Surrogate-model predictions

[ML-estimated r2SCAN+rVV10] half-Heusler YNiSb(110)/monoclinic SrBi2O4(100) junction: work of separation = 1.04 J/m²
[ML-estimated r2SCAN+rVV10] hexagonal Nb5N6(0001)/D022 NbGa3(001) junction: work of separation = 2.22 J/m²
[ML-estimated r2SCAN+rVV10] cubic PbSe(110)/tetragonal AgInSe2(110) junction: work of separation = 0.75 J/m²
[ML-estimated r2SCAN+rVV10] Zr-terminated SrZrO3(010) covered by Co(0001) (remark: this method failed a lab check: a work of adhesion's change between two substrates): work of separation = 1.55 J/m²
[ML-estimated r2SCAN+rVV10] Fm-3m DyH2(111) on I4/mmm OsAl2(001) (remark: this method failed a lab check: work of separation): work of separation = 1.95 J/m²
[ML-estimated r2SCAN+rVV10] orthorhombic TiSi(210)/orthorhombic Ti6Ge5(110) junction: work of separation = 3.01 J/m²
[ML-estimated r2SCAN+rVV10] hexagonal MoSe2(0001)/monoclinic Nb2O5(100) junction: work of separation = 0.39 J/m²
[ML-estimated r2SCAN+rVV10] α-MoB(001)/hexagonal MnSb(10-11) junction: work of separation = 2.58 J/m²
[ML-estimated r2SCAN+rVV10] P6/mmm TiB2(10-12) on I-42m Cu2ZnSiTe4(110) (remark: this method failed a lab check: work of separation): work of separation = 2.21 J/m²
[ML-estimated r2SCAN+rVV10] Pbcn V2C(111) on P-3m1 Ta2C(01-11): work of separation = 4.48 J/m²
[ML-estimated r2SCAN+rVV10] orthorhombic SrNbO3(010)/chalcopyrite CuBS2(110) junction (remark: this method failed a lab check: work of separation): work of separation = 1.09 J/m²
[ML-estimated r2SCAN+rVV10] F-43m YNiSb(110) on F-43m ZnTe(100): work of separation = 1.23 J/m²
[ML-estimated r2SCAN+rVV10] fcc Al(100)/cubic Fe(111) junction: work of separation = 4.08 J/m²
[ML-estimated r2SCAN+rVV10] α-Pt2Si(112)/cubic GaN(110) junction (remark: this method failed a lab check: work of separation): work of separation = 2.19 J/m²
[ML-estimated r2SCAN+rVV10] orthorhombic Co2Si(001)/tetragonal ZrS(001) junction: work of separation = 2.26 J/m²
[ML-estimated r2SCAN+rVV10] tetragonal TiAlN2(001) [rock salt (100)]/cubic PdCu3(110) junction: work of separation = 2.63 J/m²